## C12H9Br2IN2Zr (P1)
ML-HSE06 hybrid DFT results
estimated direct band gap: 2.6 eV